compound; space group; system; functional; remark; result
amorphous Ti46Al34Si20 oxide; -; -; ML-r2SCAN with HSE06's shift; "a learned potential made the glass; this method failed a lab check"; predicted Tauc gap 4.29 eV
Li₂SeO₃; #2; Pr substitutional on Li; ML-DFT-HSE06; "further charges may be stable; 4f levels left out"; transition level above valence band (0/-1) 4.38 eV
Ga₂SiS₅; #36; P substitutional on S, in the growth regime where the defect forms most readily; ML-r2SCAN+rVV10 with HSE06 band edges; further charges may be stable; formation energy with Fermi level in mid gap 0.99 eV
Lu₂O₃(110) [Ia-3]/YPO₄(100) [I4₁/amd] heterointerface; -; -; ML-r2SCAN+rVV10 with HSE06 band edges; -; valence offset (film less substrate) 1.41 eV
ZnCd2In8HgO16; C2/c; -; ML-DFT-r2SCAN; -; static dielectric constant 13.7
Pt(111) in contact with NbSi₂(0001); -; -; ML-r2SCAN+rVV10; this method failed a lab check; work of separation 5.08 J/m²
carbon; #194; dilute Au solute; ML-r2SCAN+rVV10; -; heat of solution from its element 7.25 eV
amorphous Ti0.8Zr0.2O2 on Si; -; -; ML-r2SCAN with hybrid band edges; "a learned potential made the glass; this method failed a lab check"; electron barrier 0.18 eV